Machine-learning estimates, not calculations

TlInTe$_{2}$(211) (I4/mcm) covered by BaSiO$_{3}$(001) (P2$_{1}$2$_{1}$2$_{1}$) | ML-estimated r2SCAN+rVV10 | W$_{sep}$: 0.41 J/m2
V(100) (Im$\bar{3}$m) covered by YSb(100) (Fm$\bar{3}$m) | ML-estimated r2SCAN+rVV10 | W$_{sep}$: 2.78 J/m2
film of Na(110) on VN(001) | ML-estimated r2SCAN+rVV10 (remark: this method has passed no lab check, and failed one on pairs that react) | W$_{sep}$: 0.91 J/m2
HfB$_{2}$(0001) (P6/mmm) covered by YGa$_{2}$(0001) (P6/mmm) | ML-estimated r2SCAN+rVV10 | W$_{sep}$: 4.12 J/m2
NiAl(110) on LaGaO3(120) (orthorhombic perovskite structure) | ML-estimated r2SCAN+rVV10 (remark: this method failed a lab check: a work of adhesion's change between two substrates) | W$_{sep}$: 0.99 J/m2
Sr$_{2}$GeSe$_{4}$(010) (Ama2) covered by ScNiSb(110) (F$\bar{4}$3m) | ML-estimated r2SCAN+rVV10 | W$_{sep}$: 1.05 J/m2
W$_{2}$C(010) (Pbcn) covered by Zn(0001) (P6$_{3}$/mmc) | ML-estimated r2SCAN+rVV10 | W$_{sep}$: 3.2 J/m2
HfTe$_{3}$(001) (P2$_{1}$/m) covered by Hf$_{2}$S(0001) (P6$_{3}$/mmc) | ML-estimated r2SCAN+rVV10 | W$_{sep}$: 2.41 J/m2
BaF$_{2}$(111) (Fm$\bar{3}$m) covered by Cs$_{2}$PtC$_{2}$(10$\bar{1}$0) (P$\bar{3}$m1) | ML-estimated r2SCAN+rVV10 | W$_{sep}$: 0.19 J/m2
SrO(100) (Fm$\bar{3}$m) covered by MgTe$_{2}$(100) (Pa$\bar{3}$) | ML-estimated r2SCAN+rVV10 | W$_{sep}$: 0.4 J/m2
Fd-3m LaMg2(100) on Fm-3m Rh2P(100) | ML-estimated r2SCAN+rVV10 | W$_{sep}$: 3.91 J/m2
Fe$_{2}$O$_{3}$(0001) (R$\bar{3}$c) covered by Li$_{3}$As(10$\bar{1}$0) (P6$_{3}$/mmc) | ML-estimated r2SCAN+rVV10 | W$_{sep}$: 2.17 J/m2
Lu(10$\bar{1}$0) (P6$_{3}$/mmc) covered by MoC(11$\bar{2}$0) (P$\bar{6}$m2) | ML-estimated r2SCAN+rVV10 | W$_{sep}$: 3.84 J/m2
Cu(111) (Fm$\bar{3}$m) covered by Co$_{2}$Si(101) (Pnma) | ML-estimated r2SCAN+rVV10 | W$_{sep}$: 3.71 J/m2
Pmc21 AlGaN2(100) [wurtzite (11-20)] on P3121 GeO2(10-10) | ML-estimated r2SCAN+rVV10 | W$_{sep}$: 3.28 J/m2
LaRh$_{2}$(111) (Fd$\bar{3}$m) covered by CoSi(111) (P2$_{1}$3) | ML-estimated r2SCAN+rVV10 | W$_{sep}$: 3.69 J/m2